Estimates, from a fitted model

For each compound: ML-estimated average atomic volume [Å³ per atom]; ML-estimated Debye temperature [K]; ML-estimated formation enthalpy [eV/atom]; ML-estimated thermal conductivity [W/(m K)]
Ba11Cd6Sb12 = 36 184 -0.94 0.83
BaFeAgTe3 = 30 164 -0.79 0.71
ErAu3 = 19.0 187 -0.67 39.5
YBrO = 20 261 -3.31 3.88
Y2Pt2Pb = 22 205 -1.03 22.8
NaHo2CuO4 (#63) = 13.8 371 -2.91 2.53
Ba3F7O3ScV = 15.2 324 -3.81 1.27
SrNaP = 26 332 -0.97 2.47